# Surrogate-model predictions for known or invented materials (not simulated directly)

triclinic TlAgRu2S4 (P-1, #2), at 300 kelvin; ML-r²SCAN+rVV10; median phonon scattering time for heat-carrying modes: 3.25 ps
hexagonal BaZn(CO3)F2 (P63/m, #176), at 300 kelvin; ML-r2SCAN; median phonon scattering time for heat-carrying modes: 4.7 ps
triclinic Mg2Ta2O7 (P-1, #2), at 300 kelvin; ML-r2SCAN; median phonon scattering time for heat-carrying modes: 7.9 ps
KCrPS4 (I4mm), at 300 K; ML-r2SCAN; median phonon scattering time for heat-carrying modes: 2.07 ps
monoclinic Sr2Al2GeO7 (P21, #4), at 300 kelvin; ML-r2SCAN; median phonon scattering time for heat-carrying modes: 14.6 ps
tetragonal CsNbO3 (cesium metaniobate) (P4mm, #99), at 300 kelvin; ML-r2SCAN; median phonon scattering time for heat-carrying modes: 5.1 ps
tetragonal Sr3MnTiO7 (I4mm, #107), at 300 kelvin; ML-r²SCAN+U; median phonon scattering time for heat-carrying modes: 5.5 ps
monoclinic RbGdW2O8 (C2/c, #15), at 300 kelvin; ML-r2SCAN; median phonon scattering time for heat-carrying modes: 7.9 ps
CaSi6N8 (Imm2), at 300 K; ML-r2SCAN; median phonon scattering time for heat-carrying modes: 4.6 ps
rhombohedral Cs4RbCuSb2 (R-3m, #166), at 300 kelvin; ML-r²SCAN+rVV10; median phonon scattering time for heat-carrying modes: 4.4 ps
Ba3BInO6 (R-3c), at 300 K; ML-r2SCAN; median phonon scattering time for heat-carrying modes: 10.4 ps
BiV2GaO6 (R3), at 300 K; ML-r²SCAN+U; median phonon scattering time for heat-carrying modes: 13.1 ps
tetragonal CsCuTlGaTe4 (I-4, #82), at 300 kelvin; ML-r²SCAN+rVV10; median phonon scattering time for heat-carrying modes: 15.1 ps
triclinic La3GaInS7 (P1, #1), at 300 kelvin; ML-r²SCAN+rVV10; median phonon scattering time for heat-carrying modes: 11.5 ps
MgPtF6 (P-31c), at 300 K; ML-r²SCAN+U; median phonon scattering time for heat-carrying modes: 13.3 ps
perovskite holmium orthochromite, at 300 kelvin; ML-r²SCAN+U; median phonon scattering time for heat-carrying modes: 24.3 ps